Machine-learning estimates, not calculations

Q: What does ML-estimated r2SCAN+rVV10 give for a Cd(0001) coating on LaScO3(010) (remark: this method failed a lab check: a work of adhesion's change between two substrates)?
A: The work of separation is 1.11 J/m².

Task: estimate the ML-estimated r2SCAN+rVV10 result for a film of hexagonal PdTe(10-10) on tetragonal Sn(110).
Answer: work of separation 1.12 J/m²